ML estimates for possibly hypothetical materials (not first-principles results):

When ScLaP2Se8 in P-3 is calculated with ML-r2SCAN+rVV10 (remark: without LO-TO splitting), the ω_max(Γ) is 459 cm⁻¹. When RbCaDySe3 in P21/m is calculated with ML-r2SCAN meta-GGA (remark: without LO-TO splitting), the ω_max(Γ) is 222 cm⁻¹. When Cu2AsPO7 in Cm is calculated with ML-r2SCAN meta-GGA (remark: without LO-TO splitting), the ω_max(Γ) is 1088 cm⁻¹. When TlZn2Zr2F15 in R3c is calculated with ML-PBE0 (remark: without LO-TO splitting), the ω_max(Γ) is 641 cm⁻¹. When LaNa2BiO2S2 in P4mm is calculated with ML-r2SCAN meta-GGA (remark: without LO-TO splitting), the ω_max(Γ) is 461 cm⁻¹. When CrRh in Cmmm is calculated with ML-r2SCAN meta-GGA (remark: without LO-TO splitting), the ω_max(Γ) is 252 cm⁻¹. When Sc3Ga5O12 in Ia-3d is calculated with ML-HSE06+D3 (remark: without LO-TO splitting), the ω_max(Γ) is 800 cm⁻¹. When Ra2Ge in Fm-3m is calculated with ML-r2SCAN meta-GGA (remark: without LO-TO splitting), the ω_max(Γ) is 105 cm⁻¹. We ran ML-HSE06 hybrid DFT on Sc6SnPb2Se12 in R3 (remark: without LO-TO splitting) and found that its ω_max(Γ) is 276 cm⁻¹. We ran ML-r2SCAN meta-GGA on AgV4O10 in Cm (remark: without LO-TO splitting) and found that its ω_max(Γ) is 987 cm⁻¹. When Cs2Rb2MgAs2 in R-3m is calculated with ML-r2SCAN+rVV10 (remark: without LO-TO splitting), the ω_max(Γ) is 363 cm⁻¹. When MgAu2(MoO4)4 in Fdd2 is calculated with ML-r2SCAN meta-GGA (remark: without LO-TO splitting), the ω_max(Γ) is 999 cm⁻¹. When Mg2MnVO4 in I-4m2 is calculated with ML-r2SCAN meta-GGA (remark: without LO-TO splitting), the ω_max(Γ) is 570 cm⁻¹. When PtSeF in C2 is calculated with ML-r2SCAN meta-GGA (remark: without LO-TO splitting), the ω_max(Γ) is 405 cm⁻¹. We ran ML-HSEsol on NaLi2Sc3S6 in C2/m (remark: without LO-TO splitting) and found that its ω_max(Γ) is 375 cm⁻¹. When sodium ditungstate (Na2W2O7) in P-1 is calculated with ML-HSE06 hybrid DFT (remark: without LO-TO splitting), the ω_max(Γ) is 1000 cm⁻¹. When YMnPt in Pnma is calculated with ML-r2SCAN meta-GGA (remark: without LO-TO splitting), the ω_max(Γ) is 212 cm⁻¹. When Ca4O(PO4)2 in P21 is calculated with ML-r2SCAN meta-GGA (remark: without LO-TO splitting), the ω_max(Γ) is 1125 cm⁻¹. We ran ML-r2SCAN+rVV10 on Rb2ZnGeO4 in P-1 (remark: without LO-TO splitting) and found that its ω_max(Γ) is 796 cm⁻¹. We ran ML-r2SCANh on TlYO2 in Ima2 (remark: without LO-TO splitting) and found that its ω_max(Γ) is 564 cm⁻¹. We ran ML-r2SCAN meta-GGA on TlBiP2S6 in P21 (remark: without LO-TO splitting) and found that its ω_max(Γ) is 631 cm⁻¹. When Ru4Ir2O in Fd-3m is calculated with ML-r2SCAN meta-GGA (remark: without LO-TO splitting), the ω_max(Γ) is 391 cm⁻¹. We ran ML-r2SCAN+U on Ba5U4Al2O18 in Fm-3m (remark: without LO-TO splitting) and found that its ω_max(Γ) is 793 cm⁻¹. When KPbSb in P63mc is calculated with ML-r2SCAN+rVV10 (remark: without LO-TO splitting), the ω_max(Γ) is 156 cm⁻¹. When LiAcOS in P4/nmm is calculated with ML-r2SCAN meta-GGA (remark: without LO-TO splitting), the ω_max(Γ) is 486 cm⁻¹. When AgP2 in I-4 is calculated with ML-r2SCAN meta-GGA (remark: without LO-TO splitting), the ω_max(Γ) is 473 cm⁻¹. We ran ML-r2SCAN+rVV10 on As4GeTe7 in P-3m1 (remark: without LO-TO splitting) and found that its ω_max(Γ) is 207 cm⁻¹. When Ca2CuTi2O8 in C2/m is calculated with ML-r2SCAN meta-GGA (remark: without LO-TO splitting), the ω_max(Γ) is 807 cm⁻¹. When Hf4PoTe3SO3 in I-4 is calculated with ML-r2SCAN+rVV10 (remark: without LO-TO splitting), the ω_max(Γ) is 567 cm⁻¹. When CuMg11Ni12O24 in P-42m is calculated with ML-r2SCAN+U (remark: without LO-TO splitting), the ω_max(Γ) is 600 cm⁻¹. When Ba3SrMo2O9 in C2 is calculated with ML-r2SCAN+U (remark: without LO-TO splitting), the ω_max(Γ) is 806 cm⁻¹. We ran ML-r2SCAN+U on RbTlAgF3 in I-4m2 (remark: without LO-TO splitting) and found that its ω_max(Γ) is 316 cm⁻¹.